* double-layer As₂S₃: ML-r2SCAN+rVV10 (remark: this method failed a lab check) work of separation 0.261 J m-2
* Ti₂Ga₂O₇ (P2/m), O self-interstitial (Oᵢ): ML-DD-RSH-CAM (remark: further charges may be stable) (0/-) CTL above the VBM 3.44 eV
* Ni(001) on CeO2(110) (fluorite structure): ML-r2SCAN+rVV10 with HSE06 band edges electron injection barrier 0.87 eV
* N-terminated diamond (100) covered by TiS: ML-r2SCAN with HSE06 band edges (remark: this method failed a lab check) electron injection barrier 3.34 eV
* C₁₄H₁₄S₂ (P2₁/c): ML-r2SCAN+rVV10 formation energy 0.00 eV per atom
* SnPd₃Ba (I4mm): ML-r2SCAN+rVV10 formation energy -0.60 eV per atom
* a-AlTaLaOx (Al:Ta:La = 37:37:26): ML-r2SCAN (remark: a learned potential made the glass) predicted bandgap energy with band tails included 4.04 eV
* Sc3Ni8Pd (R3m), Ni migration by the vacancy mechanism, path: the easiest: ML-r2SCAN on a learned potential's paths migration barrier 1.02 eV
* a-SiLaMgOx (Si:La:Mg = 50:37:13): ML-HSE06 (remark: a learned potential made the glass) predicted bandgap energy with band tails included 5.72 eV
* Ga₂IrNb₂ (Immm): ML-r2SCAN plasma frequency 4.14 eV
* BiIn3Se6 (Ia-3), (110) surface: ML-r2SCAN surface energy 0.26 J m-2
* C6H16NaBF4Se4 (C2/c): ML-r2SCAN+rVV10 hole mass 3.8 m0